Surrogate-model predictions

Q: What does surrogate HSE06 give for the first-neighbour pair formed by the Ni interstitial and one Ti atom in place of a host Hf atom in monoclinic HfO2?
A: The binding energy of the pair in charge state 0 is 0.58 eV.

Task: estimate the ML-HSE06 result for one As atom in place of a host Ga atom in the first coordination shell of one Co atom in an interstitial position in wurtzite GaN (space group P63mc).
Answer: binding energy (positive if they attract) (As_Ga(+2) + Co_i(+1) → As_Ga–Co_i(+3)) -1.06 eV

Q: What does surrogate HSE06 give for an interstitial N atom adjacent to one Cu atom in an interstitial position in bixbyite Y2O3?
A: The binding energy associated with Cu_i(+2) + N_i(+2) → Cu_i–N_i(+4) is -0.89 eV.

Q: What does estimated r2SCAN give for interstitial nitrogen diffusion in AlAs (space group F-43m) (zinc-blende, charge +1)?
A: The hopping barrier for long-range diffusion is 1.59 eV.

Q: What does estimated HSE06 give for Te at a site normally held by P and As substituting for In side by side in zinc-blende InP?
A: The Fermi-level-dependent binding energy at the conduction band's bottom is 0.62 eV.

Task: estimate the estimated HSE06 result for a N atom occupying an O site paired with a Cl atom at an interstitial site in θ-Al2O3 (remark: shallow levels aren't counted).
Answer: thermodynamic 0/-1 level above the valence band 3.77 eV

Task: estimate the ML-estimated HSE06 result for mobile interstitial Cd with charge +2 in BN (space group F-43m) (zinc-blende).
Answer: rate-limiting migration barrier 1.42 eV

Q: What does ML-predicted HSE06 give for a nearest-neighbor pair of a V_Hf vacancy and lanthanum substituting for zirconium in HfZrO4 (space group Pc) (an ordered alloy) (remark: shallow levels aren't counted)?
A: The +1/0 thermodynamic level below the CBM is 4.79 eV.

Task: estimate the surrogate HSE06 result for a nearest-neighbor pair of carbon on the aluminum site and a C_Al substitution in wurtzite AlN (remark: shallow levels aren't counted).
Answer: transition level below conduction band (0/-1) 1.5 eV

Q: What does estimated HSE06 give for interstitial Co beside Fe substituting for Sn in rutile SnO2 (remark: shallow levels aren't counted)?
A: The +2/+1 level relative to the VBM is 2.12 eV.

Q: What does estimated HSE06 give for interstitial Cr next to interstitial Na in β-Ga2O3 (remark: shallow levels aren't counted)?
A: The location of ε(+2/+1) above the valence band edge is 3.33 eV.

Q: What does ML-estimated HSE06 give for the nearest-neighbour configuration of Te substituting for S and Ga occupying one Mo site in bulk 2H-MoS2 (remark: shallow levels aren't counted)?
A: The energy of the 0/-1 transition above the valence band top is 0.33 eV.

Q: What does ML-predicted HSE06 give for vacancy-assisted F on Si sites (with V_Si) with charge -1 in SiC (3C)?
A: The long-range migration barrier is 5.53 eV.

Task: estimate the surrogate r2SCAN result for the -1 state of the Lu_C-V_C pair in diamond.
Answer: diffusion barrier 9.33 eV

Task: estimate the estimated HSE06 result for a Ca atom occupying a Cu site next to Ta replacing a Cu atom in cuprite Cu2O (remark: shallow levels aren't counted).
Answer: transition level above valence band (+1/0) 1.7 eV

Task: estimate the estimated r2SCAN result for vacancy-mediated Te diffusion in CoSi2 (space group Fm-3m) (fluorite-type, on Si's site, paired with a vacancy of Si).
Answer: energy barrier for diffusion (excluding formation) 2.2 eV

Task: estimate the surrogate HSE06 result for a complex of an extra, interstitial Cl atom and a Mn atom at an interstitial site in ZrSiO4 (space group I41/amd).
Answer: binding energy (attraction positive) for Cl_i(+1) + Mn_i(+3) → Cl_i–Mn_i(+4) -0.76 eV

Q: What does surrogate r2SCAN give for mobile interstitial Pd carrying total charge +2 in Si3N4 (space group P63/m) (β-phase)?
A: The hopping barrier for long-range diffusion is 0.32 eV.

Q: What does ML-HSE06 give for the Mg_Zr-Si_O complex in monoclinic ZrO2?
A: The complex binding energy for total charge -4 is -0.65 eV.

Q: What does estimated HSE06 give for a complex of C at a site normally held by Si and the Ru-on-Ge substitution at nearest-neighbour separation in zinc-blende SiGe (space group F-43m) (an ordered alloy)?
A: The pair binding energy at total charge -1 is 0.46 eV.

Task: estimate the surrogate HSE06 result for a complex of a Ge atom occupying a B site and Mg at a B site in cubic BAs (space group F-43m).
Answer: binding energy at E_F = the conduction band's bottom 0.27 eV

Task: estimate the estimated HSE06 result for Mo on Si's site next to interstitial F in hafnon, HfSiO4 (remark: shallow levels aren't counted).
Answer: transition level for -1/-2 relative to the VBM 6.13 eV

Q: What does ML-predicted HSE06 give for the C_i-Fe_i complex in α-quartz SiO2?
A: The binding energy at E_F = the valence band's top is -3.15 eV.

Q: What does ML-HSE06 give for Be on In's site next to Ni on In's site in c-In2O3?
A: The fixed-charge binding energy (q = -1) is 0.29 eV.

Q: What does estimated HSE06 give for a nearest-neighbor pair of a Ta_Ga substitution and a F_As substitution in zinc-blende GaAs (space group F-43m)?
A: The pair binding energy for a Fermi level at mid-gap is 0.93 eV.

Task: estimate the ML-estimated HSE06 result for the O_P-Li_i complex in zinc-blende GaP (remark: shallow levels aren't counted).
Answer: thermodynamic +2/0 level above the valence band 0.82 eV

Q: What does surrogate r2SCAN give for vacancy-mediated P_O (V_O partner) in the +1 charge state in TiO2 (anatase)?
A: The migration energy is 2.09 eV.

Q: What does ML-estimated HSE06 give for B on Mg's site next to interstitial F in rock-salt MgO (remark: shallow levels aren't counted)?
A: The CBM-referenced depth of ε(+2/+1) is 6.19 eV.

Task: estimate the ML-HSE06 result for the Be_W-Fe_W complex in 2H-WSe2 (space group P63/mmc) (remark: shallow levels aren't counted).
Answer: E(-2/-3) − E_VBM 1.15 eV

Task: estimate the surrogate r2SCAN result for substitutional Cd on the Si sublattice diffusing with a Si vacancy in NiSi2 (space group Fm-3m) (fluorite-type).
Answer: diffusion barrier 1.93 eV

Task: estimate the ML-HSE06 result for interstitial Se atoms with charge +2 in wurtzite ZnO.
Answer: migration energy 0.96 eV

Q: What does ML-predicted HSE06 give for the nearest-neighbour pair of an extra Li atom between lattice sites and the Be interstitial in diamond cubic Si (space group Fd-3m)?
A: The binding energy of the pair in charge state +1 is 0.45 eV.